Estimates from a network trained on simulations for known or invented materials:

With ML-r²SCAN+rVV10, we obtain for Cd(0001) on RhSi(001) (FeSi structure) (remark: this method failed a lab check) a work of separation of 1.54 J/m².
Calculations on Ni(001) on PtSi(011) (MnP structure) with ML-r²SCAN+rVV10 (remark: this method failed a lab check) yield a work of separation of 3.62 J/m².
Calculations on Cu(001) on Ti2N(111) (anti-rutile structure) with ML-r²SCAN+rVV10 (remark: this method failed a lab check) yield a work of separation of 2.86 J/m².
Calculations on Mg(0001) on TiO2(101) (anatase structure) with ML-r²SCAN+rVV10 (remark: this method failed a lab check) yield a work of separation of 1.11 J/m².